Machine-learned estimates follow: all values approximate what the named method would give, and none is a calculation or measurement. Some random noise has been added.

Estimated association energy for neutral pair from neutral constituents (isolated defects minus complex) for Sb on O's site next to interstitial Nb in α-quartz SiO2 (P3221) (ML-estimated hybrid DFT (HSE06)): 4.1 eV.
We report the ML-estimated DFT (r2SCAN) energy of segregation (dopant at the optimal interface site minus dopant in the semiconductor) for nitrogen on a host lattice site at an interface site in the WB/Si (100) stack (remark: an idealized interface) as -2.7 eV.
For reference, the ML-estimated DFT (r2SCAN) segregation energy for lithium at an interstitial site at the interface of ScRu on Ge (100) (remark: an idealized interface) is about -0.7 eV.
The ML-estimated DFT (r2SCAN) result for the segregation energy (energy change on moving the dopant from inside the semiconductor to its most stable interface site) of the Ta_i defect at the junction of Ni₃Si and Ge (111) (remark: an idealized interface) is -3.73 eV.
Applied to NiAl (110) on LaScO₃ (100) (orthorhombic perovskite structure) with 1.1e15 phosphorus atoms per square centimetre trapped beneath the film (remark: not checked against measurements), ML-estimated DFT (r2SCAN) gives the interfacial work of separation (both surfaces relaxed, impurity retained by the one that binds it more strongly) as about 0.5 J/m2.
Using ML-estimated DFT (r2SCAN), we find that the interface segregation energy (referenced to the dopant inside the semiconductor, negative if the best interface site attracts it) for substitutional gallium at an interface site in the a-Hf₀.₆Mg₀.₄O₁.₆/Si (100) stack (remark: an idealized interface; a learned potential made the glass) is -0.37 eV.
The ML-estimated hybrid DFT (HSE06) prediction for the complex binding energy for neutral pair from neutral constituents (> 0 is attractive) of a pair made of a S dopant on a Ge site and a Zr dopant on a Si site in zinc-blende Si0.5Ge0.5 (F-43m, chemically ordered alloy) is 2.22 eV.
Here the segregation energy per dopant atom for tin on the Si sublattice placed at the Zr₃Cu₄Si₂-on-Si (110) interface (remark: an idealized interface) is given by ML-estimated DFT (r2SCAN) as -0.44 eV.
Entry for the Cr_{i}-Na_{i} associate in tungstenite (WS2) (P63/mmc): ML-estimated hybrid DFT (HSE06) binding energy (positive if they attract) (between neutral defects) = 0.71 eV.
For the total vacancy-dopant binding energy of a complex of one vacancy and four As on adjoining lattice sites in diamond-cubic Ge (Fd-3m) (remark: all defects neutral), ML-estimated hybrid DFT (HSE06) yields 6.4 eV.
Within ML-estimated hybrid DFT (HSE06), the binding energy (positive if they attract) (between neutral defects) for the arsenic-chlorine pair (As_N–Cl_N) in cubic boron nitride (BN) (F-43m) comes to about 0.56 eV.
Our ML-estimated hybrid DFT (HSE06) estimate of the total cluster binding energy for a complex of one vacancy and one P and one As on adjoining lattice sites in diamond-cubic germanium (#227) (remark: all defects neutral) is 3.0 eV.
In ML-estimated hybrid DFT (HSE06), the binding energy of the complex (neutral defects, energy cost of separating the pair) associated with Cu on Ge's site next to In on Ge's site in zinc-blende SiGe (F-43m, an ordered alloy) is 0.12 eV.
Here the E_bind (energy released on pairing) for neutral defects for the (Na_Ge + Nb_Ge) complex in α-Ge is given by ML-estimated hybrid DFT (HSE06) as about 2.53 eV.
